Calculated results with some random noise added

{"compound": "wurtzite GaN", "space_group": "P63mc", "system": "F_N-O_N pair", "method": "approximate HSE06", "fixed-charge binding energy for F_N(0) + O_N(+1) → F_N–O_N(+1) [eV]": 0.42}
{"compound": "alpha-Al2O3", "system": "substitutional Cl on the O site adjacent to interstitial H", "method": "approximate HSE06", "remark": "at or just beyond a band edge in HSE06", "energy of the 0/-2 transition below the conduction band bottom [eV]": 0.08}
{"compound": "m-HfO2", "system": "Ca on Hf's site next to Si on Hf's site", "method": "approximate HSE06", "binding energy for E_F pinned at mid-gap [eV]": 0.52}
{"compound": "GaP", "space_group": "F-43m", "system": "-2 state of the Ge_Ga-V_Ga pair, zinc-blende", "method": "approximate r2SCAN", "hopping barrier for long-range diffusion (in all three dimensions) [eV]": 2.58}
{"compound": "β-Ga2O3", "system": "vacancy on the O site beside Ge on the Ga site", "method": "approximate HSE06", "remark": "Ge_Ga–v_O(+3) has rearranged away from the named sites", "pair binding energy (Ge_Ga(+1) + v_O(+2) → Ge_Ga–v_O(+3)) [eV]": -0.15}
{"compound": "2H-WS2", "space_group": "P63/mmc", "system": "C on S's site next to a vacancy of W", "method": "approximate HSE06", "reaction energy gain for C_S(0) + v_W(-1) → C_S–v_W(-1) [eV]": 1.12}
{"compound": "zinc-blende CdTe", "system": "V_Te-H_i pair", "method": "approximate HSE06", "binding energy (positive if they attract) (v_Te(0) + H_i(+1) → v_Te–H_i(+1)) [eV]": 1.72}
{"compound": "hexagonal La2O3", "space_group": "P-3m1", "system": "complex of a vacant lanthanum site and a hydrogen atom at an interstitial site", "method": "approximate HSE06", "(-2/-4) level measured from the valence band maximum [eV]": 4.22}
{"compound": "HfSiO4", "space_group": "I41/amd", "system": "complex of phosphorus on the silicon site and an extra, interstitial hydrogen atom", "method": "approximate HSE06", "binding energy of the pair in charge state 0 [eV]": 0.83}
{"compound": "4H-SiC", "system": "Ga_Si-V_C pair", "method": "approximate HSE06", "E(+1/0) − E_VBM [eV]": 2.74}
{"compound": "bixbyite Y2O3", "system": "substitutional Ge on the Y sublattice paired with Si substituting for Y", "method": "approximate HSE06", "reaction energy gain for Ge_Y(+1) + Si_Y(+2) → Ge_Y–Si_Y(+3) [eV]": -0.32}
{"compound": "diamond cubic Si", "system": "Ge on the Si sublattice and Zn occupying one Si site on neighbouring sites", "method": "approximate HSE06", "defect-pair binding energy for Ge_Si(0) + Zn_Si(0) → Ge_Si–Zn_Si(0) [eV]": 0.16}
{"compound": "C", "space_group": "Fd-3m", "system": "palladium migration by the interstitial mechanism, diamond-cubic, charge 0", "method": "approximate HSE06", "migration barrier (in all three dimensions) [eV]": 4.13}
{"compound": "HfZrO4", "space_group": "Pc", "system": "nearest-neighbor pair of a vacant oxygen site and substitutional tantalum on the hafnium sublattice, an ordered alloy", "method": "approximate HSE06", "ε(-1/-2) − E_V [eV]": 5.22}
{"compound": "wurtzite AlN", "system": "Ti on the Al sublattice adjacent to the Zn_Al substitutional defect", "method": "approximate HSE06", "binding energy of the neutral pair [eV]": 3.06}
{"compound": "rhombohedral LaAlO3", "system": "Sr at a La site", "method": "approximate HSE06", "(+1/0) level measured from the valence band maximum [eV]": -0.39}
{"compound": "Mo", "system": "vacancy-mediated Re_Mo (V_Mo partner), bcc", "method": "approximate r2SCAN", "kinetic barrier to long-range diffusion (in all three dimensions) [eV]": 1.5}
{"compound": "rock-salt MgO", "system": "boron on the magnesium site beside aluminum substituting for magnesium", "method": "approximate HSE06", "remark": "Al_Mg–B_Mg(-1) has rearranged away from the named sites; Al_Mg–B_Mg(-3) can rearrange into a lower defect; Al_Mg–B_Mg(-3) has rearranged away from the named sites; the host may rearrange around Al_Mg–B_Mg(-3); some electrons of Al_Mg–B_Mg(-3) may be the host's own; Al_Mg–B_Mg can rearrange into a lower defect", "-1/-3 charge-state transition energy above the VBM [eV]": 5.69}
{"compound": "alpha-quartz SiO2", "space_group": "P3221", "system": "C_O-Zr_Si complex", "method": "approximate HSE06", "remark": "C_O–Zr_Si(+4) has rearranged away from the named sites; C_O–Zr_Si(+4) may not be converged; C_O–Zr_Si(+3) has rearranged away from the named sites; C_O–Zr_Si(+3) may not be converged; the host may rearrange around C_O–Zr_Si(+4); a lower state of C_O–Zr_Si(+4) may be missing", "+4/+3 level, VBM-referenced [eV]": 0.44}
{"compound": "cassiterite (SnO2)", "system": "Sb on Sn's site next to Sb on Sn's site", "method": "approximate HSE06", "neutral binding energy [eV]": -0.23}
{"compound": "In2O3", "system": "Fe in interstitial configuration with charge +2, bixbyite, unpaired electrons: 4", "method": "approximate r2SCAN", "activation energy for migration (in all three dimensions) [eV]": 0.43}
{"compound": "rutile GeO2", "space_group": "P42/mnm", "system": "Ge vacancy", "method": "approximate HSE06", "remark": "v_Ge(-4) may not be converged; v_Ge can rearrange into a lower defect", "ε(-3/-4) − E_V [eV]": 2.28}
{"compound": "InGaZnO4", "space_group": "P2/m", "system": "V_O-H_i complex, an ordered alloy", "method": "approximate HSE06", "binding energy for all-neutral constituents [eV]": 0.81}
{"compound": "cuprite (Cu2O)", "system": "Na-on-Cu substitution in the first coordination shell of Zn occupying one Cu site", "method": "approximate HSE06", "binding energy for Na_Cu(0) + Zn_Cu(+1) → Na_Cu–Zn_Cu(+1) [eV]": 0.07}
{"compound": "litharge-type SnO", "system": "extra, interstitial hydrogen atom paired with a hydrogen atom at an interstitial site", "method": "approximate HSE06", "neutral-state association energy [eV]": 1.3}
{"compound": "bulk hexagonal BN", "system": "nearest-neighbour configuration of C at a site normally held by B and C at a site normally held by B", "method": "approximate HSE06", "reaction energy gain for C_B(0) + C_B(+1) → C_B–C_B(+1) [eV]": 0.34}
{"compound": "wurtzite ZnO", "system": "Sn on Zn's site next to a vacancy of Zn", "method": "approximate HSE06", "neutral-state association energy [eV]": 5.07}
{"compound": "diamond-cubic Ge", "space_group": "Fd-3m", "system": "N substituting for Ge immediately neighbouring interstitial F", "method": "approximate HSE06", "binding energy for all-neutral constituents [eV]": 1.96}
{"compound": "zinc-blende GaAs", "space_group": "F-43m", "system": "substitutional S on the As sublattice next to Si in place of one As atom", "method": "approximate HSE06", "pair binding energy for a Fermi level at the valence band's top [eV]": 0.23}
{"compound": "SiGe", "space_group": "F-43m", "system": "B atom at an interstitial site in the -1 charge state, ordered zinc-blende", "method": "approximate r2SCAN", "diffusion barrier (in all three dimensions) [eV]": 0.77}
{"compound": "monoclinic ZrO2", "system": "nearest-neighbour pair of one Mg atom in place of a host Zr atom and the C_O substitutional defect", "method": "approximate HSE06", "remark": "the host may rearrange around C_O–Mg_Zr(+6); C_O–Mg_Zr(+6) may not be converged", "thermodynamic +6/+4 level above the valence band [eV]": 0.19}
{"compound": "β-Si3N4", "system": "Si_N-V_N complex", "method": "approximate HSE06", "binding energy (positive if they attract) (Si_N(+2) + v_N(+1) → Si_N–v_N(+3)) [eV]": -0.19}